Surrogate-model predictions for real and hypothetical materials (not first-principles results):

cubic KEuIrH6 (F-43m, No. 216) was studied in ML-r2SCAN, where its energy separation to the next conduction band equals 2.1 eV.
monoclinic RbNiH3Pd (C2, No. 5) was studied in ML-r2SCAN, where its energy separation to the next conduction band equals 0.6 eV.
monoclinic ZnTi(NO4)2 (C2/m, No. 12) was studied in ML-r2SCAN, where its energy separation to the next conduction band equals 0.3 eV.
Within ML-r2SCAN+rVV10, tetragonal C16H16AsO10S (P42nm, No. 102) is found to have an energy separation to the next conduction band of 0.1 eV.
Within ML-r2SCAN+rVV10, Fr5BrI4 (P2) is found to have an energy separation to the next conduction band of 0.9 eV.
Within ML-r2SCAN, trigonal LuHfHgOF7 (P31c, No. 159) is found to have an energy separation to the next conduction band of 1.5 eV.
trigonal RbCaYCl6 (P312, No. 149) was studied in ML-r2SCAN+rVV10, where its energy separation to the next conduction band equals 0.0 eV.
monoclinic La3In2Cu3W2O18 (P21/c, No. 14) was studied in ML-r2SCAN, where its energy separation to the next conduction band equals 0.0 eV.
BaHf2Ag2MoC2O13 (Cc) was studied in ML-r2SCAN+rVV10, where its energy separation to the next conduction band equals 0.0 eV.
K3NaAg2As2 (Pm) was studied in ML-r2SCAN+rVV10, where its energy separation to the next conduction band equals 0.4 eV.
triclinic C10H6O2N2F6 (P-1, No. 2) was studied in ML-r2SCAN+rVV10, where its energy separation to the next conduction band equals 0.6 eV.
orthorhombic Sr2BiO2(AsO4) (Cmc21, No. 36) was studied in ML-r2SCAN, where its energy separation to the next conduction band equals 0.6 eV.
trigonal MgZn3TeS3 (P3m1, No. 156) was studied in ML-r2SCAN+rVV10, where its energy separation to the next conduction band equals 0.8 eV.
triclinic K2Ca3Si3Po10 (P-1, No. 2) was studied in ML-r2SCAN, where its energy separation to the next conduction band equals 0.2 eV.
Within ML-r2SCAN+rVV10, orthorhombic CsNaPtSb2 (Cmcm, No. 63) is found to have an energy separation to the next conduction band of 0.0 eV.
Within ML-r2SCAN+rVV10, orthorhombic BaVTcIO7 (Cmce, No. 64) is found to have an energy separation to the next conduction band of 0.0 eV.
Hg2WMoO8 (Fdd2) was studied in ML-r2SCAN, where its energy separation to the next conduction band equals 0.3 eV.
Within ML-r2SCAN, tetragonal NH4CsCl2 (I41/amd, No. 141) is found to have an energy separation to the next conduction band of 1.1 eV.
Within ML-r2SCAN, orthorhombic Ca3BeCOCl2 (Pnma, No. 62) is found to have an energy separation to the next conduction band of 0.1 eV.
Within ML-r2SCAN+rVV10, TcHSeCl (P63/mmc) is found to have an energy separation to the next conduction band of 0.0 eV.
tetragonal Sr2Bi2O2Se3 (P-4m2, No. 115) was studied in ML-r2SCAN+rVV10, where its energy separation to the next conduction band equals 0.2 eV.
monoclinic KLiHfSe3 (P21/m, No. 11) was studied in ML-r2SCAN+rVV10, where its energy separation to the next conduction band equals 0.2 eV.
orthorhombic BaZn2HfS4 (I222, No. 23) was studied in ML-r2SCAN, where its energy separation to the next conduction band equals 0.4 eV.
monoclinic B9H13ClO6 (P21, No. 4) was studied in ML-r2SCAN+rVV10, where its energy separation to the next conduction band equals 0.0 eV.
orthorhombic InBrO4 (Pnma, No. 62) was studied in ML-r2SCAN, where its energy separation to the next conduction band equals 0.2 eV.
rhombohedral Fr2KAl3F12 (R-3m, No. 166) was studied in ML-r2SCAN, where its energy separation to the next conduction band equals 2.2 eV.
Within ML-r2SCAN, rhombohedral NaRaY(BO3)2 (R-3, No. 148) is found to have an energy separation to the next conduction band of 1.2 eV.
monoclinic RbSrPS4 (P21/m, No. 11) was studied in ML-r2SCAN+rVV10, where its energy separation to the next conduction band equals 0.4 eV.
rhombohedral NaCa2Mg2P3 (R-3m, No. 166) was studied in ML-r2SCAN, where its energy separation to the next conduction band equals 0.6 eV.
Within ML-r2SCAN+rVV10, RbNdTe2 (R-3m) is found to have an energy separation to the next conduction band of 1.9 eV.
Within ML-r2SCAN+rVV10, trigonal Rb3Bi2Br6F3 (P3m1, No. 156) is found to have an energy separation to the next conduction band of 0.4 eV.
Within ML-r2SCAN, rhombohedral LiTl2Ir3Br12 (R-3m, No. 166) is found to have an energy separation to the next conduction band of 0.1 eV.